Surrogate-model predictions

surrogate HSE run on α-beryllium monoxide, As substitutional on O neighboring an Y substitutional on Be (AsO–YBe) (remark: shallow levels aren't counted) finished: E(2+/1+) - E_VBM = 2.19 eV
ML-estimated HSE run on monoclinic HfO2 (P21/c), Si on Hf's site next to interstitial Fe (remark: shallow levels aren't counted) finished: E(1−/2−) - E_VBM = 5.03 eV
estimated HSE run on β-Ga2O3 (C2/m), Be on Ga's site next to interstitial Ni (remark: shallow levels aren't counted) finished: E(2+/1+) - E_VBM = 0.21 eV
ML-HSE run on zircon-type ZrSiO₄, Ge substitutional on Si neighboring Co in an interstitial position (Ge_{Si}–Coᵢ) (remark: shallow levels aren't counted) finished: E(1+/0) - E_VBM = 5.03 eV
estimated HSE run on α-tin(II) oxide, Be substitutional on Sn neighboring Cl in an interstitial position (Be_{Sn}–Clᵢ) (remark: shallow levels aren't counted) finished: E(0/1−) - E_VBM = 0.4 eV
estimated HSE run on zinc-blende ZnS (#216), Ba substitutional on Zn neighboring an In substitutional on Zn (BaZn–InZn) (remark: shallow levels aren't counted) finished: E(1+/0) - E_VBM = 3.26 eV
ML-predicted HSE run on α-quartz germanium(IV) oxide (#152), Be substitutional on Ge neighboring a S substitutional on O (BeGe–SO) (remark: shallow levels aren't counted) finished: E(3+/2+) - E_VBM = 0.81 eV
ML-HSE run on ordered Hf₀.₅Zr₀.₅O₂ (#7), K substitutional on Zr neighboring the Zr self-interstitial (K_{Zr}–Zrᵢ), an ordered alloy (remark: shallow levels aren't counted) finished: E(2−/3−) - E_VBM = 4.88 eV
ML-HSE run on low quartz (silicon(IV) oxide), Se substitutional on O neighboring a Sn substitutional on Si (SeO–SnSi) (remark: shallow levels aren't counted) finished: E(0/1−) - E_VBM = 6.01 eV
ML-predicted HSE run on monoclinic zirconium(IV) oxide, Ga substitutional on Zr neighboring a Sb substitutional on Zr (GaZr–SbZr) (remark: shallow levels aren't counted) finished: E(2+/1+) - E_VBM = 0.36 eV
surrogate HSE run on zinc-blende Si₀.₅Ge₀.₅, P substitutional on Si neighboring Ni in an interstitial position (P_{Si}–Niᵢ), an ordered alloy (remark: shallow levels aren't counted) finished: E(1+/0) - E_VBM = 1.01 eV
ML-predicted HSE run on germanium, substitutional Sn impurity neighboring N in an interstitial position (Sn_{Ge}–Nᵢ) (remark: shallow levels aren't counted) finished: E(0/1−) - E_VBM = 0.67 eV
surrogate HSE run on calcium difluoride (#225), Cu substitutional on Ca neighboring an O substitutional on F (CuCa–OF) (remark: shallow levels aren't counted) finished: E(2−/4−) - E_VBM = 9.38 eV
surrogate HSE run on cubic yttrium sesquioxide (#206), Si substitutional on Y neighboring a Sr substitutional on Y (SiY–SrY) (remark: shallow levels aren't counted) finished: E(2+/1+) - E_VBM = 0.4 eV
surrogate HSE run on 4H-carborundum (#186), Ge substitutional on C neighboring a Ge substitutional on C (GeC–GeC) (remark: shallow levels aren't counted) finished: E(2+/1+) - E_VBM = 0.41 eV
ML-HSE run on BN (F-43m), As on N's site next to W on B's site (remark: shallow levels aren't counted) finished: E(0/1−) - E_VBM = 4.87 eV